Surrogate-model predictions

a NbAu2 (10-10)/MnPS3 (001) stack was studied in ML-estimated r2SCAN+rVV10 (remark: this method failed a lab check: work of separation), where its work of separation W_sep equals 2.04 J/m2.

a Ge (111)/MgV2O6 (10-1) stack was studied in ML-estimated r2SCAN+rVV10, where its work of separation W_sep equals 0.83 J/m2.

BaSO4 (100) covered by Co (0001) was studied in ML-estimated r2SCAN+rVV10 (remark: this method failed a lab check: a work of adhesion's change between two substrates), where its work of separation W_sep equals 0.52 J/m2.

Within ML-estimated r2SCAN+rVV10, a CoAl (110)/Nb3B4 (001) stack is found to have a work of separation W_sep of 4.19 J/m2.

Within ML-estimated r2SCAN+rVV10, an A15 W (100)/ZnAl2S4 (100) stack (remark: this method failed a lab check: work of separation) is found to have a work of separation W_sep of 3.01 J/m2.

a ScPt3 (100)/cubic NbN (100) stack was studied in ML-estimated r2SCAN+rVV10, where its work of separation W_sep equals 3.12 J/m2.

Within ML-estimated r2SCAN+rVV10, a trigonal La2O3 (01-11)/GaAs (111)A stack is found to have a work of separation W_sep of 1.06 J/m2.

Within ML-estimated r2SCAN+rVV10, P4/mmm FePt(101) on I-42d CuGaS2(103) (remark: this method failed a lab check: work of separation) is found to have a work of separation W_sep of 1.95 J/m2.

a TaAs (101)/MgPd (110) stack was studied in ML-estimated r2SCAN+rVV10, where its work of separation W_sep equals 2.32 J/m2.

a ScRh3 (100)/CoGa3 (001) stack was studied in ML-estimated r2SCAN+rVV10, where its work of separation W_sep equals 4.89 J/m2.

a PdSi (011)/Ag (100) stack was studied in ML-estimated r2SCAN+rVV10, where its work of separation W_sep equals 2.08 J/m2.

a Pt2Si3 (10-10)/TaIrTe4 (001) stack was studied in ML-estimated r2SCAN+rVV10, where its work of separation W_sep equals 0.65 J/m2.

a Pd3Sn (110)/La2TiO5 (100) stack was studied in ML-estimated r2SCAN+rVV10 (remark: this method failed a lab check: work of separation), where its work of separation W_sep equals 1.47 J/m2.

a BaSnO3 (100)/LaYO3 (100) stack was studied in ML-estimated r2SCAN+rVV10, where its work of separation W_sep equals 1.7 J/m2.

Within ML-estimated r2SCAN+rVV10, Fm-3m Pb(100) on Pm-3m CoAl(100) is found to have a work of separation W_sep of 3.01 J/m2.

Within ML-estimated r2SCAN+rVV10, a Nb3Al2C (110)/Cu2SiS3 (010) stack (remark: this method failed a lab check: work of separation) is found to have a work of separation W_sep of 2.15 J/m2.

F-43m CdTe(100) on P21/c Ba3P14(010) was studied in ML-estimated r2SCAN+rVV10, where its work of separation W_sep equals 0.61 J/m2.

Within ML-estimated r2SCAN+rVV10, a Fe3Si (110)/WC (11-20) stack is found to have a work of separation W_sep of 4.36 J/m2.

Within ML-estimated r2SCAN+rVV10, a NiSb (0001)/LaSb (100) stack is found to have a work of separation W_sep of 2.22 J/m2.

Within ML-estimated r2SCAN+rVV10, a Ta4N5 (100)/Li (100) stack is found to have a work of separation W_sep of 2.53 J/m2.

a Hf2S (10-12)/Zn (0001) stack was studied in ML-estimated r2SCAN+rVV10, where its work of separation W_sep equals 2.64 J/m2.

Within ML-estimated r2SCAN+rVV10, a PtTe2 (0001)/LaZn5 (0001) stack is found to have a work of separation W_sep of 1.17 J/m2.

Within ML-estimated r2SCAN+rVV10, ThO2 (111) covered by K (110) (remark: this method failed a lab check: a work of adhesion's change between two substrates) is found to have a work of separation W_sep of 0.29 J/m2.

a BiPO4 (0001)/YPO4 (100) stack was studied in ML-estimated r2SCAN+rVV10, where its work of separation W_sep equals 0.77 J/m2.

a hexagonal La (0001)/RbNdSe2 (0001) stack was studied in ML-estimated r2SCAN+rVV10 (remark: this method failed a lab check: work of separation), where its work of separation W_sep equals 0.34 J/m2.

Within ML-estimated r2SCAN+rVV10, a Rb2PtC2 (11-20)/BaI2 (001) stack is found to have a work of separation W_sep of 0.86 J/m2.

a HfRu (100)/BaHCl (001) stack was studied in ML-estimated r2SCAN+rVV10 (remark: this method failed a lab check: work of separation), where its work of separation W_sep equals 1.06 J/m2.

a Zr2InN (0001)/LiAlSi (110) stack was studied in ML-estimated r2SCAN+rVV10 (remark: this method failed a lab check: work of separation), where its work of separation W_sep equals 2.93 J/m2.

Within ML-estimated r2SCAN+rVV10, a W5Si3 (110)/HgIn (01-12) stack is found to have a work of separation W_sep of 2.34 J/m2.

Mo-terminated MoB2 (0001) covered by V (110) was studied in ML-estimated r2SCAN+rVV10 (remark: this method has passed no lab check, and failed one on pairs that react), where its work of separation W_sep equals 5.1 J/m2.

a Ta2C (10-10)/WC (10-10) stack was studied in ML-estimated r2SCAN+rVV10, where its work of separation W_sep equals 5.92 J/m2.

a Hf3Si2 (110)/TaN (10-10) [P-6m2] stack was studied in ML-estimated r2SCAN+rVV10, where its work of separation W_sep equals 4.06 J/m2.